Rough figures, taken from calculations and perturbed at random.

Turning to Pd diffusing interstitially in monoclinic zirconia (q = 0), the approximate r2SCAN 3D migration energy E$_m$ (upper bound) amounts to 2.62 eV.
As for W diffusing interstitially in ordered crystalline IGZO (q = +6) (remark: In r2SCAN a form with the displaced host atom further from the guest, or the host further rearranged, lies up to 2.0 eV below the lowest compact form), the E$_m$ in the (0 0 1) plane (upper bound) with approximate r2SCAN comes out at about 2.25 eV.
Applied to S migration by the interstitial mechanism in HfO2 (Pca21, polar orthorhombic, charge -2), approximate r2SCAN gives the 3D migration energy E$_m$ (upper bound) as about 2.27 eV.
The approximate r2SCAN data give the 3D migration energy E$_m$ (upper bound) for H diffusing interstitially in polar orthorhombic hafnium oxide (q = -1) as about 1.63 eV.
With exchange and correlation described by approximate r2SCAN, the 3D migration energy E$_m$ (upper bound) for Ni diffusing interstitially in zircon-type hafnium silicate (q = 0) is 2.11 eV.
Within the approximate r2SCAN approximation, the E$_m$ in the (2 0 1) plane (upper bound) for diffusion of the F$_\text{O}$-V$_\text{O}$ complex in θ-alumina (q = +1) (remark: At the highest saddle the closed shell isn't the lowest electronic state) takes the value about 4.69 eV.
If you need the 3D migration energy E$_m$ (upper bound) for Co diffusing interstitially in rutile germanium dioxide (q = +2, unpaired electrons: 1) (remark: By the program's test, r2SCAN's top is a crossing of two electronic states, and not a smooth saddle; If the spin changes on the way, to 3 unpaired electrons, the barrier in r2SCAN could be as low as 0.66 eV; If the spin changes on the way, to 3 unpaired electrons, the barrier in HSE06 could be as low as 0.41 eV), approximate r2SCAN gives 2.5 eV.
The 3D migration energy E$_m$ (upper bound) obtained with approximate r2SCAN for Sn diffusing interstitially in rhombohedral yttrium oxyfluoride (q = 0) (remark: The r2SCAN search in the smaller supercell gave a path whose top lies 0.5 eV above this path's highest saddle in that same cell; In r2SCAN another form that isn't compact lies up to 0.6 eV below the one that the barrier counts from; In r2SCAN the search met a form with two or more host atoms on other elements' sites, 2.4 eV under the path's top; The lowest form's or the saddle's largest moves, in the smaller cell and then in HSE06, add up to over 0.8 Å, so HSE06's value is less sure) is 1.92 eV.
